Output of a DFT surrogate (not simulated directly):

We ran ML-r2SCAN+D3 on a-As39Ga8Se25S28 (remark: a learned potential made the glass) and found that its predicted gap without tail states is 1.66 eV.
When amorphous 81.7SiO2–18.3Al2O3 (mol%) is calculated with ML-HSE06 (remark: a learned potential made the glass), the predicted gap with tail states is 5.94 eV.
We ran ML-HSE06 on a-Mg0.46Si0.44La0.1O0.776N0.476 (remark: a learned potential made the glass) and found that its predicted gap with tail states is 4.01 eV.
When amorphous As80Sr13Mg7 oxide is calculated with ML-r2SCAN (remark: a learned potential made the glass), the predicted gap with tail states is 3.20 eV.
We ran ML-r2SCAN on amorphous Ti61Si32Mg7 oxide (remark: a learned potential made the glass) and found that its predicted gap with tail states is 2.94 eV.
We ran ML-HSE06 on amorphous Se88Y12 oxide (remark: a learned potential made the glass) and found that its predicted gap with tail states is 4.34 eV.
When amorphous 73.4SiO2–26.6Y2O3 (mol%) is calculated with ML-HSE06 (remark: a learned potential made the glass), the predicted gap with tail states is 5.76 eV.
When amorphous Si90Sr10 oxynitride with 9% N is calculated with ML-HSE06 (remark: a learned potential made the glass), the predicted gap with tail states is 4.85 eV.
When amorphous Sb12As16Te52Se20 is calculated with ML-r2SCAN+D3 (remark: a learned potential made the glass), the predicted gap without tail states is 1.02 eV.
We ran ML-r2SCAN+D3 on a-As13S79Se8 (remark: a learned potential made the glass) and found that its predicted gap without tail states is 2.19 eV.
When amorphous Ta48S33Hf11Y8 oxide is calculated with ML-HSE06 (remark: a learned potential made the glass), the predicted gap with tail states is 4.73 eV.
When amorphous 56.7TeO2–36.4SrO–7Sc2O3 (mol%) is calculated with ML-HSE06 (remark: a learned potential made the glass), the predicted gap with tail states is 3.87 eV.
We ran ML-HSE06 on a-As40Ge15Si4Se33Te8 (remark: a learned potential made the glass) and found that its predicted gap without tail states is 1.83 eV.
We ran ML-HSE06 on amorphous 67TiO2–33SiO2 (mol%) (remark: a learned potential made the glass) and found that its predicted gap with tail states is 4.16 eV.
When amorphous 88.9SiO2–6.7Ta2O5–4.4La2O3 (mol%) is calculated with ML-HSE06 (remark: a learned potential made the glass), the predicted gap with tail states is 5.53 eV.
When amorphous Ge18As27Si17S38 is calculated with ML-HSE06 (remark: a learned potential made the glass), the predicted gap without tail states is 2.18 eV.
We ran ML-HSE06 on amorphous 58Al2O3–24Y2O3–18Ta2O5 (mol%) (remark: a learned potential made the glass) and found that its predicted gap with tail states is 5.18 eV.
When a-La0.49Si0.45Ti0.06O1.602N0.102 is calculated with ML-HSE06 (remark: a learned potential made the glass), the predicted gap with tail states is 4.64 eV.
We ran ML-r2SCAN on a-Si0.7La0.26Ta0.04O1.129N0.507 (remark: a learned potential made the glass) and found that its predicted gap with tail states is 3.19 eV.
We ran ML-r2SCAN+D3 on a-Ge22S53Se25 (remark: a learned potential made the glass) and found that its predicted gap without tail states is 2.18 eV.
When amorphous 51.1SiO2–37.8MgO–11.1Ta2O5 (mol%) is calculated with ML-HSE06 (remark: a learned potential made the glass), the predicted gap with tail states is 5.19 eV.
We ran ML-r2SCAN on amorphous 30La2O3–23.8Al2O3–29.2SiO2–16.9TiO2 (mol%) (remark: a learned potential made the glass) and found that its predicted gap with tail states is 3.74 eV.
When a-Ge19Se64Te17 is calculated with ML-HSE06 (remark: a learned potential made the glass), the predicted gap without tail states is 2.02 eV.
When a-GaO0.75N0.5 is calculated with ML-HSE06 (remark: a learned potential made the glass), the predicted gap with tail states is 3.05 eV.
We ran ML-r2SCAN+D3 on a-Ge15As7Te70Se8 (remark: a learned potential made the glass) and found that its predicted gap without tail states is 1.00 eV.
We ran ML-HSE06 on a-Ge22Si2Se76 (remark: a learned potential made the glass) and found that its predicted gap without tail states is 2.41 eV.
When amorphous 46.4Al2O3–40SiO2–13.6Y2O3 (mol%) is calculated with ML-HSE06 (remark: a learned potential made the glass), the predicted gap with tail states is 5.51 eV.
When amorphous 78.6SiO2–15.6Al2O3–5.8TiO2 (mol%) is calculated with ML-r2SCAN (remark: a learned potential made the glass), the predicted gap with tail states is 3.44 eV.
We ran ML-HSE06 on amorphous 88.6SiO2–8.1Al2O3–3.2TiO2 (mol%) (remark: a learned potential made the glass) and found that its predicted gap with tail states is 5.10 eV.
We ran ML-r2SCAN+D3 on amorphous Si19Se26S55 (remark: a learned potential made the glass) and found that its predicted gap without tail states is 2.34 eV.
We ran ML-HSE06 on a-As29Si29S42 (remark: a learned potential made the glass) and found that its predicted gap without tail states is 2.69 eV.
We ran ML-HSE06 on amorphous Al50La43V7 oxide (remark: a learned potential made the glass) and found that its predicted gap with tail states is 4.81 eV.